Machine-learning estimates, not calculations

Q: What does estimated r²SCAN+rVV10 give for Cmcm Y3Ge4(001) on P63/mmc NbSe2(0001)?
A: The work per unit area to separate the interface into two free surfaces is 1.46 J/m².

Q: What does estimated r²SCAN+rVV10 give for Ba2ZnN2 (101)/PtS (100)?
A: The work per unit area to separate the interface into two free surfaces is 1.78 J/m².

Task: estimate the estimated r²SCAN+rVV10 result for TiSi2 (010) (Fddd)/Pt3Ge (101).
Answer: work per unit area to separate the interface into two free surfaces 3.68 J/m²

Q: What does estimated r²SCAN+rVV10 give for TiRu (110)/LiB3O5 (100) (remark: this method failed a lab check: work of separation)?
A: The work per unit area to separate the interface into two free surfaces is 1.31 J/m².

Q: What does estimated r²SCAN+rVV10 give for LaRh (010)/AlSb (100) (remark: this method failed a lab check: work of separation)?
A: The work per unit area to separate the interface into two free surfaces is 1.59 J/m².

Q: What does estimated r²SCAN+rVV10 give for BaAg5 (0001)/YB6 (111)?
A: The work per unit area to separate the interface into two free surfaces is 1.55 J/m².

Q: What does estimated r²SCAN+rVV10 give for the Ti (0001)/FeB-structured HfSi (210) interface (remark: this method has passed no lab check, and failed one on pairs that react)?
A: The reversible work per unit area to separate the interface into two free surfaces is 3.85 J/m².

Task: estimate the estimated r²SCAN+rVV10 result for Nb21S8 (110)/Nd (0001).
Answer: work per unit area to separate the interface into two free surfaces 2.82 J/m²

Task: estimate the estimated r²SCAN+rVV10 result for Pm-3m SrMg(100) on P63/mcm Ti5Si3(10-10).
Answer: work per unit area to separate the interface into two free surfaces 2.26 J/m²

Q: What does estimated r²SCAN+rVV10 give for NdSe (100)/V3S (110)?
A: The work per unit area to separate the interface into two free surfaces is 1.91 J/m².

Q: What does estimated r²SCAN+rVV10 give for Mg2NF (001)/ZnGa2O4 (100)?
A: The work per unit area to separate the interface into two free surfaces is 1.8 J/m².

Task: estimate the estimated r²SCAN+rVV10 result for ZnSe (110)/CuScO2 (10-10).
Answer: work per unit area to separate the interface into two free surfaces 0.38 J/m²

Task: estimate the estimated r²SCAN+rVV10 result for PbS (111)/ThCl4 (100).
Answer: work per unit area to separate the interface into two free surfaces 0.22 J/m²

Task: estimate the estimated r²SCAN+rVV10 result for PtGe2 (101)/NdS (100).
Answer: work per unit area to separate the interface into two free surfaces 1.63 J/m²

Q: What does estimated r²SCAN+rVV10 give for CoSn2 (101)/Mo (100)?
A: The work per unit area to separate the interface into two free surfaces is 3.6 J/m².

Q: What does estimated r²SCAN+rVV10 give for Co2AlSi2 (0001)/Ag2SO4 (001) (remark: this method failed a lab check: work of separation)?
A: The work per unit area to separate the interface into two free surfaces is 1.42 J/m².

Task: estimate the estimated r²SCAN+rVV10 result for KF (100)/CuGaS2 (101).
Answer: work per unit area to separate the interface into two free surfaces 0.31 J/m²

Q: What does estimated r²SCAN+rVV10 give for Ta3B2 (110)/Ti5Si3 (10-10)?
A: The work per unit area to separate the interface into two free surfaces is 4.61 J/m².

Task: estimate the estimated r²SCAN+rVV10 result for Ta (100)/LaCd (110).
Answer: work per unit area to separate the interface into two free surfaces 2.75 J/m²

Task: estimate the estimated r²SCAN+rVV10 result for Pd13Te3 (100)/fcc Co (100).
Answer: work per unit area to separate the interface into two free surfaces 3.14 J/m²

Q: What does estimated r²SCAN+rVV10 give for Ti3SiC2 (0001)/NdN (100) (remark: this method failed a lab check: work of separation)?
A: The work per unit area to separate the interface into two free surfaces is 2.52 J/m².

Q: What does estimated r²SCAN+rVV10 give for P6/mmm TaB2(10-12) on P4/nmm TaMoN(001)?
A: The work per unit area to separate the interface into two free surfaces is 3.14 J/m².

Q: What does estimated r²SCAN+rVV10 give for AgGaS2 (103)/MgBe2N2 (10-11)?
A: The work per unit area to separate the interface into two free surfaces is 0.48 J/m².

Q: What does estimated r²SCAN+rVV10 give for cubic ZrO2 (110)/TmNiSb (110)?
A: The work per unit area to separate the interface into two free surfaces is 1.78 J/m².